## Pnma Sb2Se3(100) on P-3m1 HfS2(0001)
ML-r²SCAN+rVV10 results
remark: this method failed a lab check
interfacial work of separation: 0.2 J/m²